1. ScSn$_{2}$/ZnO (000$\bar{1}$) interface: ML-r2SCAN with HSE06 band edges (remark: this method failed a lab check) E$_{c}$ − E$_{F}$ at the interface 0.2 eV
2. melt-quenched amorphous indium hafnium oxide (In$_{0.64}$Hf$_{0.36}$O$_{1.68}$): ML-r2SCAN (remark: a learned potential made the glass) static relative permittivity ε$_{r}$ 18
3. FeCoB$_{2}$ (space group Pmn2$_{1}$, #31), paired Co-on-Fe and Fe-on-Co antisites, charge: 0: ML-r2SCAN formation energy of a close antisite pair 0.1 eV
4. AgAuGa$_{2}$Te$_{2}$Se$_{2}$ (space group C2, #5), (001) face: ML-r2SCAN+rVV10 surface energy σ 0.4 J m⁻²
5. LaZn$_{4}$Au (space group I4/mmm, #139): ML-r2SCAN incompressibility 87 GPa
6. SrPuO$_{4}$ (space group C2/m, #12): ML-r2SCAN+U enthalpy of formation -3.0 eV per atom
7. LaAu2O4F (space group Pbca), at 300 K: ML-r2SCAN κ$_{lat}$ without phonon-isotope scattering 5 W m-1 K-1
8. LaAg11Zn (space group C2/m): ML-r2SCAN enthalpy of formation -0.1 eV per atom
9. ScBiS$_{3}$ (space group R3m, #160): ML-r2SCAN+rVV10 mean κ$_{lat}$ at 300 K with no phonon–isotope scattering (r2SCAN phonon BTE) 4 W m-1 K-1
10. K2CO3 (space group C2/m), (110) surface, from the bulk band edges: ML-r2SCAN+rVV10 ionization energy 4.1 eV
11. amorphous As17Si13Te54Se16: ML-HSE06 (remark: a learned potential made the glass) predicted bandgap without tail states 1.6 eV
12. Li2Zn2S3 (space group P42/nmc): ML-r2SCAN+rVV10 average electron effective mass 0.3 m_0
13. NaV$_{3}$O$_{8}$ (space group P$\bar{3}$, #147): ML-r2SCAN valence-band hole effective mass 5 m_0
14. Cd (0001)/1L-α-In$_{2}$Se$_{3}$ (tetrahedral In down) contact: ML-r2SCAN+rVV10 with HSE06 band edges (remark: this method failed a lab check) E$_{c}$ − E$_{F}$ at the interface 0.1 eV
15. amorphous Ga27Ni17Ta5S51: ML-r2SCAN (remark: a learned potential made the glass) static relative permittivity ε$_{r}$ 13
16. Na$_{3}$FeGe$_{2}$O$_{7}$ (space group P6$_{3}$, #173), (11$\bar{2}$0) face: ML-r2SCAN ionization energy 4.6 eV